Ag8ZrTe6 (R-3), Ag vacancy | ML-r²SCAN+rVV10 with HSE06 band edges (remark: further charges may be stable) | transition level above valence band (0/-1): 0.00 eV
LiY3SiS7 (P6_3), Y vacancy defect (VY) | ML-r²SCAN with HSE06 band edges (remark: further charges may be stable) | transition level above valence band (0/-1): 0.84 eV
Cu2HgGeSeS3 (Cm), Al on Ge's site | ML-r²SCAN with HSE06 band edges (remark: further charges may be stable) | transition level above valence band (0/-1): 0.02 eV
HgCd2SeS2 (I-4m2), S vacancy defect (VS) | ML-HSE06 (remark: further charges may be stable) | transition level above valence band (0/-1): 1.47 eV
CsTlTe (P2_1/m), Tl vacancy defect (VTl) | ML-HSE06 (remark: further charges may be stable) | transition level above valence band (0/-1): 0.35 eV
Zn3BeTe4 (I-42m), N substituting for Te (NTe) | ML-r²SCAN+rVV10 with HSE06 band edges (remark: further charges may be stable) | transition level above valence band (0/-1): 0.07 eV
K3Sc(BO3)2 (P-3m1), F substituting for O (FO) | ML-HSE06 (remark: further charges may be stable) | transition level above valence band (0/-1): 4.49 eV
MgSnAsP (I2_12_12_1), O substituting for P (OP) | ML-r²SCAN with HSE06 band edges (remark: further charges may be stable) | transition level above valence band (0/-1): 0.91 eV
enargite-type copper thiophosphate, N substituting for S (NS) | ML-r²SCAN with HSE06 band edges (remark: further charges may be stable) | transition level above valence band (0/-1): 0.18 eV
aluminium tantalate (C2/m), Mg substituting for Al (MgAl) | ML-HSE06 (remark: further charges may be stable) | transition level above valence band (0/-1): 0.76 eV
LiMg2C3H (P4/mbm), Li vacancy defect (VLi) | ML-HSE06 (remark: further charges may be stable) | transition level above valence band (0/-1): 0.00 eV
magnesium silicon nitride (I-42d), N vacancy defect (VN) | ML-DD-RSH-CAM (remark: further charges may be stable) | transition level above valence band (0/-1): 4.95 eV
Sm2Ti2O5S2 (I4/mmm), Al substituting for Ti (AlTi) | ML-r²SCAN with HSE06 band edges (remark: further charges may be stable; 4f levels left out) | transition level above valence band (0/-1): 0.03 eV
manganese tetraphosphide (P-1), Ga substituting for P (GaP) | ML-r²SCAN with HSE06 band edges (remark: further charges may be stable) | transition level above valence band (0/-1): 0.41 eV
AgZnInTe3 (Cm), Ag vacancy defect (VAg) | ML-DD-RSH-CAM (remark: further charges may be stable) | transition level above valence band (0/-1): 0.02 eV
Sr2BiScO6 (P2_1/c), N substituting for O (NO) | ML-HSE06 (remark: further charges may be stable) | transition level above valence band (0/-1): 2.27 eV